Surrogate-model predictions for known or invented materials (not simulated directly)

Formula; Method; Remark; Average coordination number
glassy Se42Si25Ge20Sb13; ML-r2SCAN+rVV10; a learned potential made the glass; 3.0
glassy Si0.11N0.46H0.43 (2.470 g/cm3); ML-r2SCAN+rVV10; "a learned potential made the glass; the potential biases the coordination"; 3.7
glassy Ag44Te30S26; ML-r2SCAN+rVV10; a learned potential made the glass; 5.0
glassy Sb20Si40Sn40; ML-r2SCAN+rVV10; a learned potential made the glass; 4.5
glassy S36Te35P21Si8; ML-r2SCAN+rVV10; a learned potential made the glass; 2.5
amorphous C43B27Sc30; ML-DFT-r2SCAN; a learned potential made the glass; 8.5
glassy Se36Te31Sb18Ge15; ML-r2SCAN+rVV10; a learned potential made the glass; 2.6
amorphous Ge19Se66Te15; ML-r2SCAN+rVV10; a learned potential made the glass; 2.4